Estimates for ideal, clean interfaces

| compound | functional | remark | work of separation [J/m²] |
|---|---|---|---|
| C54 RuAl$_{2}$(001)/low-BaSi$_{2}$O$_{5}$(100) interface | ML-estimated r2SCAN+rVV10 | - | 0.4 |
| cubic LiZn(111)/hexagonal VP(10$\bar{1}$0) interface | ML-estimated r2SCAN+rVV10 | - | 1.6 |
| cubic TaC(100)/tetragonal Ta$_{4}$N$_{5}$(001) interface | ML-estimated r2SCAN+rVV10 | - | 3.6 |
| wurtzite-stannite Cu$_{2}$CdSiS$_{4}$(010)/orthorhombic FeSi$_{2}$(110) interface | ML-estimated r2SCAN+rVV10 | - | 1.2 |
| P63/mcm Hf5Al3N(10-11) on Immm Nb3B4(101) | ML-estimated r2SCAN+rVV10 | - | 4.5 |
| Fm-3m K2PdCl6(110) on P-4m2 AlInP2(112) [zincblende (110)] | ML-estimated r2SCAN+rVV10 | - | 0.6 |
| tetragonal NbRu(111)/tetragonal Ba$_{2}$SnO$_{4}$(001) interface | ML-estimated r2SCAN+rVV10 | this method failed a lab check: work of separation | 2.1 |
| cubic Yb(110)/hexagonal Re(10$\bar{1}$0) interface | ML-estimated r2SCAN+rVV10 | - | 2.7 |
| hexagonal C(0001)/trigonal CaO$_{2}$H$_{2}$(0001) interface | ML-estimated r2SCAN+rVV10 | this method failed a lab check: work of separation | 0.3 |
| orthorhombic SrSn(111)/hexagonal Co(10$\bar{1}$0) interface | ML-estimated r2SCAN+rVV10 | - | 2.2 |
| Na(110) on Si3N4(10−10) (β-silicon nitride structure) | ML-estimated r2SCAN+rVV10 | this method failed its lab check | 1.2 |
| orthorhombic Cr$_{3}$C$_{2}$(001)/cubic PtSn$_{2}$(111) interface | ML-estimated r2SCAN+rVV10 | - | 2.3 |